compound & symmetry & method & electronic contribution to the dielectric constant \\
\hline
monoclinic Cr1 Mn2 O6 Sb1 & P21/c & ML-HSE06 & 4.50 \\
tetragonal Cs2 Pb1 Si1 & I41/a & ML-r2SCAN & 7.63 \\